Learned estimates of DFT results for possibly hypothetical materials (not first-principles results):

Q: What does ML-r2SCAN+rVV10 give for BL AgSbO2 (remark: this method failed a lab check)?
A: The W_sep is 0.41 J m⁻².